# Learned estimates of DFT results for known or invented materials

(001) Ni₃Te surface in Cmcm, no. 63
functional: ML-r2SCAN+rVV10
specific surface energy: 0.56 J/m2

ThScSiP₂ON in R3m, no. 160
functional: ML-r2SCAN
shear modulus μ: 67 GPa

Ag₅Bi₄Se₇S₃ in Pm, no. 6
functional: ML-r2SCAN+rVV10
remark: without LO-TO splitting
highest Γ-point phonon frequency: 287 cm-1

a-Si₀.₈₅Ti₀.₁₅O₁.₄₇₉N₀.₃₄₇
functional: ML-r2SCAN+rVV10
remark: a learned potential made the glass
density: 2.59 g/cm3

Ba₃Sr₃Nb₂P₈ in P6̄m2, no. 187
functional: ML-r2SCAN+rVV10
Drude plasma energy ħΩ_p: 1.34 eV

amorphous 78.8SiO₂·14.5Ta₂O₅·6.7P₂O₅
functional: ML-r2SCAN with HSE06's shift
remark: a learned potential made the glass; this method failed a lab check
estimated optical band gap (Tauc): 5.31 eV

Mn₅Al₅Si₃B₂ in P312, no. 149
functional: ML-r2SCAN
shear modulus μ: 106 GPa

(210) TiNbV₂Si₂ surface in P4mm, no. 99
functional: ML-r2SCAN
specific surface energy: 2.58 J/m2

Ca₂BeZn₃SiPd₄ in R3, no. 146
functional: ML-r2SCAN
Drude plasma energy ħΩ_p: 3.97 eV

Na₂Li₆VO₆ in P2/m, no. 10, at 300 kelvin
functional: ML-r2SCAN
κ_L (isotopically pure): 3.7 W m⁻¹ K⁻¹

1L-GaTe contacted by CoSi₂ (111)
functional: ML-r2SCAN+rVV10 with HSE06 band edges
remark: this method failed a lab check
Schottky barrier to the conduction band: 1.27 eV

LiSnTaO₄ in Cmcm, no. 63
functional: ML-r2SCAN+U, with HSE06's ε∞
static ε_r: 26.8

BiMnSbO₆ in P312, no. 149
functional: ML-r2SCAN+rVV10
estimated band-gap energy: 1.64 eV

Co₂TeO₆ in P4₂/mnm, no. 136
functional: ML-r2SCAN+U
remark: without LO-TO splitting
highest Γ-point phonon frequency: 806 cm-1

LaScO₃/LaSc₀.₇₅Ga₀.₂₅O₃ heterojunction, (001) orientation, at the in-plane lattice constant of SrZr₀.₅Hf₀.₅O₃
functional: an ML model of a dielectric-dependent hybrid + SOC
remark: this method failed a lab check
hole barrier from LaScO₃ into LaGa₀.₂₅Sc₀.₇₅O₃: -0.03 eV

ZnMn₄Co₁₄ in P1̄, no. 2
functional: ML-r2SCAN
shear modulus μ: 94 GPa

Hf₅VIr₆ in Cmmm, no. 65
functional: ML-r2SCAN
compression modulus: 228 GPa

amorphous 68.3TiO₂·19.8Ta₂O₅·12SiO₂
functional: ML-r2SCAN
remark: a learned potential made the glass
E_form: -2.81 eV atom⁻¹

SrYNiN₃ in C2/m, no. 12
functional: ML-r2SCAN
estimated band-gap energy: 0.00 eV

ScNiSb in F4̄3m, no. 216
functional: ML-HSE06
ion-clamped dielectric constant: 15.5

La₅P₄F in I4, no. 79
functional: ML-r2SCAN+rVV10
remark: without LO-TO splitting
highest Γ-point phonon frequency: 258 cm-1

Ti₃PdC₂ in P6₃/mmc, no. 194
functional: ML-r2SCAN
formation energy from the elements: -0.83 eV atom⁻¹

Na₅TlGa₂Cl₁₀F₄ in P1̄, no. 2
functional: ML-r2SCAN
shear modulus μ: 8.1 GPa

P-31c Ti6O(0001) on P63/mmc CaIn2P2(10-10), fit 2
functional: ML-r2SCAN+rVV10 with HSE06 band edges
remark: this method failed a lab check
Schottky barrier to the conduction band: 1.26 eV